Machine-learning estimates, not calculations

| compound | symmetry | case | method | remark | result |
|---|---|---|---|---|---|
| cubic Sc2O3 | Ia-3 | interstitial Cu next to interstitial Na | ML-predicted HSE06 hybrid DFT | shallow levels aren't counted | trap depth Ec − Et (+2/+3) 3.67 eV |
| rutile germanium dioxide | P42/mnm | arsenic hopping between interstitial positions, q=+1 | estimated r2SCAN meta-GGA | - | migration barrier 0.79 eV |
| HfZrO4 | Pc | Ag on Hf's site next to Na on Hf's site, an ordered alloy | ML-HSE06 hybrid DFT | - | pair binding energy for Ag_Hf[0] + Na_Hf[0] -> (Ag_Hf-Na_Hf)[0] (positive means attraction) 1.12 eV |
| 2H-WS2 | P63/mmc | La on W's site next to Mo on W's site | ML-estimated HSE06 hybrid DFT | shallow levels aren't counted | trap level Et − Ev (0/+1) 0.07 eV |